Surrogate-model predictions for materials that may not exist (not calculations).

TaN(10-10) (P-62m) on LaSeF(10-12), lattice match 2 | ML-r2SCAN+rVV10 (remark: this method failed a lab check) | interface separation energy: 2.05 J/m²
C impurity in Rh at T = 600 K | ML-r2SCAN | ΔG_seg (bulk → GB): -0.75 eV
Sr3Zn3Al [Cmcm, No. 63] | ML-r2SCAN | ΔEf: -0.22 eV per atom
LiH2I [Cmcm, No. 63] | ML-r2SCAN+rVV10 | effective mass of holes: 1.92 mₑ
CaAu2O4 [I41/amd, No. 141] | ML-r2SCAN | predicted electronic band gap: 1.70 eV
Ga4Se3 [Pnnm, No. 58], Ga interstitial, at the allowed chemical potentials that minimize its formation energy | ML-r2SCAN with HSE06 band edges (remark: further charges may be stable) | formation energy ΔEf with the Fermi level at the center of the bandgap: 1.08 eV
Ca3Mg2In [P4/mmm] | ML-r2SCAN | ωp: 4.96 eV
monolayer MoSSe (Se side down)/Zr(10-10) | ML-r2SCAN+rVV10 | unrelaxed interfacial cleavage energy: 2.02 J/m²
InPaO4 [P4/mmm, No. 123], (110)-oriented surface | ML-r2SCAN | valence band maximum below the vacuum level: 6.58 eV
K4In3GaP4 [P-1], (1-12) surface | an ML model of the study of adsorption in HSE06+D4 (starting from r2SCAN's structures) | adsorption energy E_ads of CO calculated using HSE06 with the D4 dispersion correction: -0.43 eV
Ag2Mg2Si5O13 [P-1, No. 2] | ML-r2SCAN | ΔEf: -2.63 eV per atom
V(100)/TiNiSn(100) interface | ML-r2SCAN+rVV10 with HSE06 band edges (remark: this method failed a lab check) | electron injection barrier: 0.11 eV
Sr3ZrSe5 [P21/c, No. 14] | ML-r2SCAN | compression modulus: 43.3 GPa
CaV4S8 [Cm, No. 8], vacant vanadium site, at the allowed chemical potentials that minimize its formation energy | ML-r2SCAN with HSE06 band edges (remark: further charges may be stable) | formation energy ΔEf with the Fermi level at the center of the bandgap: 1.69 eV
CaTiO3/SrHfxTi1−xO3 (x = 0.25) grown on CaHfO3(001) | an ML model of a dielectric-dependent hybrid with spin–orbit coupling (remark: this method failed a lab check) | conduction band offset of the second layer with respect to the first layer: -0.12 eV
Rh(111) on NaCl(110) (rock salt structure) | ML-r2SCAN+rVV10 with HSE06 band edges | electron injection barrier: 2.81 eV
LiAgZn4Al2O8 [P21/c] | ML-r2SCAN | predicted electronic band gap: 1.52 eV
K3RhO3 [P-1, No. 2] | ML-r2SCAN | effective mass of holes: 20.8 mₑ
Mg2Hf3O8 [C2/m, No. 12] | ML-r2SCAN0 (remark: without LO-TO splitting) | ω_max(Γ): 713 cm⁻¹
Cs4Cu3F10 [C2/m, No. 12] | ML-r2SCAN+U | predicted electronic band gap: 2.59 eV
FeNi14Se [P4/mmm, No. 123] | ML-r2SCAN | ωp: 3.60 eV
TaNb2Zn2N3O5 [Cmc21, No. 36], (010)-oriented surface | ML-PBEsol | valence band maximum below the vacuum level: 6.22 eV
Cu3Ge(001) on Cu(110), lattice match 3 | ML-r2SCAN+rVV10 (remark: this method failed a lab check) | interface separation energy: 2.87 J/m²
SiVO2 [P4/mmm, No. 123], silicon–vanadium anti-site defect pair, charge: 0 | ML-r2SCAN | antisite pair formation energy (nearby sites): 1.67 eV
TlPa2Cl8 [P-1, No. 2] | ML-r2SCAN | predicted electronic band gap: 0.00 eV
MnRe3AgPd [Ama2, No. 40] | ML-r2SCAN | ΔEf: 0.09 eV per atom
Ba3SnO5 [P4/ncc], Sn vacancy | ML-r2SCAN with HSE06 band edges (remark: further charges may be stable) | transition level ε(-/0) measured from the VBM: 1.39 eV
Ti5PdZn4 [Pmmm] | ML-r2SCAN | elastic shear modulus: 56 GPa
SrNi2V2O8 [I41cd] | ML-r2SCAN+U | ΔEf: -2.29 eV per atom
Ba2BiAlO5 [Cmc21] | ML-r2SCAN+rVV10 | effective mass of holes: 2.73 mₑ
Li2Co6C3O [Cmce] | ML-r2SCAN | compression modulus: 158 GPa
AcScO2S [P4mm], F on S's site, in the growth that favours it most | ML-r2SCAN with HSE06 band edges (remark: further charges may be stable) | formation energy ΔEf with the Fermi level at the center of the bandgap: -0.23 eV